Machine-learning estimates, not calculations

Formula & Symmetry & Case & Functional & Remark & Result \\
\hline
MgO & Fm-3m & nearest-neighbour pair of the N interstitial and the In-on-Mg substitution & surrogate HSE06 & shallow levels aren't counted & 0/-1 level relative to the VBM 6.27 eV \\
wurtzite GaN & P63mc & Mn replacing a Ga atom beside a Cl atom occupying a N site & ML-HSE06 & shallow levels aren't counted & ε(+2/+1) referenced to the valence band edge 0.7 eV \\
polar orthorhombic HfO2 & - & Re occupying one Hf site adjacent to the La-on-Hf substitution & ML-estimated HSE06 & shallow levels aren't counted & transition level above valence band (-2/-3) 5.06 eV \\
monoclinic ZrO2 & - & Ga-on-Zr substitution as a nearest neighbour of interstitial Cu & surrogate HSE06 & shallow levels aren't counted & position of the -2/-3 level above the VBM 5.19 eV \\
wurtzite BeO & - & extra, interstitial Cu atom beside Mg at a Be site & ML-estimated HSE06 & shallow levels aren't counted & position of the -2/-3 level above the VBM 9.31 eV \\
beta-Ga2O3 & C2/m & S on O's site next to interstitial Cl & estimated HSE06 & shallow levels aren't counted & transition level above valence band (+1/0) 2.88 eV \\
cubic Sc2O3 & - & F on the O sublattice in the first coordination shell of Y substituting for Sc & ML-HSE06 & shallow levels aren't counted & location of ε(-1/-3) above the valence band edge 5.69 eV \\
4H-SiC & - & C-on-Si substitution paired with the I_C substitutional defect at nearest-neighbour distance & surrogate HSE06 & shallow levels aren't counted & transition level above valence band (+1/0) 2.68 eV \\
BN & F-43m & La_B-O_i pair & estimated HSE06 & shallow levels aren't counted & transition level above valence band (+2/+1) 0.34 eV \\
alpha-quartz SiO2 & P3221 & substitutional Al on the Si sublattice next to a Fe atom at an interstitial site & ML-HSE06 & shallow levels aren't counted & transition level above valence band (0/-1) 5.56 eV \\
CuAu-I ordered InGaAs2 & P-4m2 & Mg on In's site next to interstitial vanadium (V, which isn't a vacancy), an ordered alloy & ML-predicted HSE06 & shallow levels aren't counted & transition level ε(+1/0) measured from the VBM 0.6 eV \\
wurtzite AlN & - & Mn on the Al site next to O substituting for N & surrogate HSE06 & shallow levels aren't counted & (+1/0) level measured from the valence band maximum 1.54 eV \\
ceria (CeO2) & Fm-3m & B on Ce's site next to Si on Ce's site & surrogate HSE06 & shallow levels aren't counted & +4/+3 ionization level above the VBM 0.24 eV \\
2H-WSe2 & P63/mmc & C on W's site next to interstitial Se & ML-estimated HSE06 & shallow levels aren't counted & 0/-1 charge-state transition energy above the VBM 0.56 eV \\
wurtzite ZnO & P63mc & Ti_Zn substitutional defect with a single Y atom replacing Zn as its nearest neighbour & surrogate HSE06 & shallow levels aren't counted & E(+3/+2) − E_VBM 1.87 eV \\
crystalline InGaZnO4, with Ga and Zn ordered in rows & - & Ca on the Zn sublattice with the O_Ga substitutional defect as its nearest neighbour & ML-HSE06 & shallow levels aren't counted & transition level above valence band (+1/0) 2.11 eV \\
hexagonal La2O3 & - & complex of B at a La site and Te at an O site & ML-HSE06 & shallow levels aren't counted & thermodynamic charge transition level (0/-2) from the valence band 4.64 eV \\
diamond & - & complex of an Al_C substitution and a Li atom at an interstitial site & estimated HSE06 & shallow levels aren't counted & position of the +1/0 level above the VBM 0.29 eV \\
hafnon, HfSiO4 & - & single C atom replacing Si directly beside the O vacancy & estimated HSE06 & shallow levels aren't counted & ε(-3/-4) above the valence band maximum 6.61 eV \\
α-aluminium oxide & - & vanadium interstitial defect complexed with a sodium interstitial defect & ML-predicted HSE06 & shallow levels aren't counted & transition level above valence band (+4/+3) 1.95 eV \\
rhombohedral LaAlO3 & - & complex of a single Sr atom replacing Al and substitutional Si on the Al site at nearest-neighbour separation & ML-predicted HSE06 & shallow levels aren't counted & location of ε(+1/0) above the valence band edge 0.7 eV \\
cubic Y2O3 & - & As_O-Ca_Y pair & surrogate HSE06 & shallow levels aren't counted & -1/-2 level, VBM-referenced 3.25 eV \\
zinc-blende InP & - & Ga on P's site next to interstitial Fe & estimated HSE06 & shallow levels aren't counted & +2/+1 charge-state transition energy above the VBM 0.27 eV \\
Hf0.5Zr0.5O2 in hafnia's polar orthorhombic form, with Hf and Zr in alternate (001) planes & - & substitutional Ti on the Zr sublattice paired with W in place of one Hf atom & ML-predicted HSE06 & shallow levels aren't counted & ε(+1/0) − E_V 3.49 eV \\